A fitted model's guesses for real and hypothetical materials (not calculations)

an ML model of a dielectric-dependent hybrid + spin-orbit coupling predicts that the BiY0.25Al0.75O3–YLuO3 heterointerface (substrate: Ba0.5Sr0.5TiO3(001)) (remark: this method failed a lab check) has an Ev(BiAl0.75Y0.25O3) - Ev(YLuO3) of 0.12 eV. an ML model of a dielectric-dependent hybrid + spin-orbit coupling predicts that PbTiO3/SrZrO3 on PbHf0.5Ti0.5O3(001) (remark: this method failed a lab check) has an Ev(PbTiO3) - Ev(SrZrO3) of 1.52 eV.